# A fitted model's guesses for possibly hypothetical materials (not simulated directly)

We ran ML-r²SCAN+rVV10 on Zn5FeTe12 in P21/m and found that its energy of cohesion is 2.6 eV/atom.

When Y2Mn3In3 in Pmmm is calculated with ML-r²SCAN, the energy of cohesion is 3.4 eV/atom.

We ran ML-r²SCAN on InSr6Ba2 in Amm2 and found that its energy of cohesion is 2.0 eV/atom.

When Ti4MnSiSn3 in Cm is calculated with ML-r²SCAN, the energy of cohesion is 4.4 eV/atom.

We ran ML-r²SCAN+rVV10 on Be4B2BrN4F in C2/c and found that its energy of cohesion is 5.8 eV/atom.

When Sr2V2O7 in C2/m is calculated with ML-r²SCAN, the energy of cohesion is 6.0 eV/atom.

We ran ML-r²SCAN+rVV10 on MnAg2GeS4 in Pna21 and found that its energy of cohesion is 3.8 eV/atom.

We ran ML-r²SCAN on YMoAuB2 in I-4m2 and found that its energy of cohesion is 5.5 eV/atom.

When CoNiSe2 in Cmme is calculated with ML-r²SCAN+rVV10, the energy of cohesion is 4.1 eV/atom.

We ran ML-r²SCAN+rVV10 on alpha-zinc chloride and found that its energy of cohesion is 2.8 eV/atom.

We ran ML-r²SCAN on V2NbGe in P42/mmc and found that its energy of cohesion is 5.2 eV/atom.

We ran ML-r²SCAN on Ca2AgPd2 in P4/mbm and found that its energy of cohesion is 3.6 eV/atom.

We ran ML-r²SCAN+rVV10 on La2BeIn2Po2Pt in C2/m and found that its energy of cohesion is 4.4 eV/atom.

We ran ML-r²SCAN on Ta6C2O in Pbcn and found that its energy of cohesion is 8.0 eV/atom.

We ran ML-r²SCAN+rVV10 on Ba2BiTe5Au3 in P21/c and found that its energy of cohesion is 3.6 eV/atom.

We ran ML-r²SCAN on SnY2Te in P6/mmm and found that its energy of cohesion is 4.7 eV/atom.